Estimated by a model fitted to DFT

Calculations on a nearest-neighbor pair of rhenium at a hafnium site and lanthanum on the hafnium site in ferroelectric orthorhombic HfO2 with estimated HSE06 (remark: shallow levels aren't counted) yield a -3/-4 level, VBM-referenced of 5.35 eV.

With ML-predicted HSE06, we obtain for a vacant In site paired with a Co_i interstitial in bixbyite In2O3 (remark: shallow levels aren't counted) a ε(+2/+1) − E_V of 1.06 eV.

With ML-estimated HSE06, we obtain for Sc at a site normally held by In immediately neighbouring an extra F atom between lattice sites in zinc-blende InP (remark: shallow levels aren't counted) a location of ε(+1/-1) above the valence band edge of 0.36 eV.

With ML-estimated HSE06, we obtain for F occupying one Si site adjacent to the V_C defect in 4H-SiC (remark: shallow levels aren't counted) a (-1/-2) level measured from the valence band maximum of 2.93 eV.

With estimated HSE06, we obtain for a single Mg atom replacing Ga as a nearest neighbour of La substituting for Ga in wurtzite GaN (remark: shallow levels aren't counted) a thermodynamic charge transition level (0/-1) from the valence band of 0.8 eV.

With ML-estimated HSE06, we obtain for a nearest-neighbor pair of a H atom at an interstitial site and substitutional K on the La sublattice in rhombohedral LaAlO3 (remark: shallow levels aren't counted) a ε(-1/-3) referenced to the valence band edge of 4.66 eV.

With ML-predicted HSE06, we obtain for a Cu atom at an interstitial site beside Mg on the Si site in quartz (SiO2) (P3221) (remark: shallow levels aren't counted) a transition level above valence band (+1/0) of 2.43 eV.

Calculations on a complex of a niobium atom occupying a titanium site and an iron atom at an interstitial site in anatase TiO2 with estimated HSE06 (remark: shallow levels aren't counted) yield a transition level above valence band (+5/+4) of 0.46 eV.

Calculations on a complex of substitutional Ge on the Al sublattice and interstitial Mn in 2H-AlN with ML-HSE06 (remark: shallow levels aren't counted) yield a +1/0 ionization level above the VBM of 4.34 eV.

With surrogate HSE06, we obtain for B at a Ge site next to substitutional Sc on the Ge sublattice in α-quartz GeO2 (P3121) (remark: shallow levels aren't counted) a +1/0 charge-state transition energy above the VBM of 1.05 eV.

With ML-HSE06, we obtain for As substituting for O paired with Si at a Hf site in Hf0.5Zr0.5O2 in hafnia's polar orthorhombic form, with Hf and Zr in alternate (001) planes (remark: shallow levels aren't counted) a ε(+5/+3) − E_V of 1.92 eV.

With ML-estimated HSE06, we obtain for Fe substituting for Al adjacent to W on the Al sublattice in α-Al2O3 (R-3c) (remark: shallow levels aren't counted) a transition level above valence band (-1/-2) of 6.74 eV.